# Predictions of a model fitted to DFT for real and hypothetical materials (not first-principles results)

When a Pt(100) contact to monolayer BiOBr is calculated with ML-r2SCAN+rVV10 with HSE06 band edges (remark: this method failed a lab check), the n-SBH is -0.15 eV.
We ran ML-r2SCAN+rVV10 with HSE06 band edges on a Cd(0001) contact to monolayer Bi2Te3 (remark: this method failed a lab check) and found that its n-SBH is -0.80 eV.
When a Pd(111) contact to monolayer α-In2Se3 (octahedral In down) is calculated with ML-r2SCAN+rVV10 with HSE06 band edges (remark: this method failed a lab check), the n-SBH is -0.20 eV.
We ran ML-r2SCAN+rVV10 with HSE06 band edges on a Hf(0001) contact to monolayer MoTe2 (remark: this method failed a lab check) and found that its n-SBH is 0.61 eV.
When a HfN(100) contact to monolayer WSe2 is calculated with ML-r2SCAN+rVV10 with HSE06 band edges (remark: this method failed a lab check), the n-SBH is 0.42 eV.
We ran ML-r2SCAN+rVV10 with HSE06 band edges on a Cd(10-10) contact to monolayer TiS3 (remark: this method failed a lab check) and found that its n-SBH is 0.17 eV.
We ran ML-r2SCAN+rVV10 with HSE06 band edges on a Zn(10-10) contact to monolayer SnSe (remark: this method failed a lab check) and found that its n-SBH is 0.74 eV.
When an Y(0001) contact to monolayer PtS2 is calculated with ML-r2SCAN+rVV10 with HSE06 band edges (remark: this method failed a lab check), the n-SBH is 1.57 eV.
When a Sb(0001) contact to monolayer SnS2 is calculated with ML-r2SCAN+rVV10 with HSE06 band edges (remark: this method failed a lab check), the n-SBH is 0.21 eV.
We ran ML-r2SCAN+rVV10 with HSE06 band edges on a NiAl(110) contact to monolayer arsenene (remark: this method failed a lab check) and found that its n-SBH is 0.66 eV.
We ran ML-r2SCAN+rVV10 with HSE06 band edges on monolayer antimonene on Pb(100) (remark: this method failed a lab check) and found that its n-SBH is 0.68 eV.
We ran ML-r2SCAN+rVV10 with HSE06 band edges on an IrO2(110) contact to monolayer phosphorene (remark: this method failed a lab check) and found that its n-SBH is 0.30 eV.
We ran ML-r2SCAN+rVV10 with HSE06 band edges on a HfSiS contact to monolayer Bi2Se3 (remark: this method failed a lab check) and found that its n-SBH is -0.56 eV.
When a PtTe2 contact to monolayer SnO is calculated with ML-r2SCAN+rVV10 with HSE06 band edges (remark: this method failed a lab check), the n-SBH is 2.05 eV.
We ran ML-r2SCAN+rVV10 with HSE06 band edges on a Cu(111) contact to monolayer SnS2 (remark: this method failed a lab check) and found that its n-SBH is 0.25 eV.
We ran ML-r2SCAN+rVV10 with HSE06 band edges on a Ta2Se contact to monolayer Sb2Te3 (remark: this method failed a lab check) and found that its n-SBH is -0.25 eV.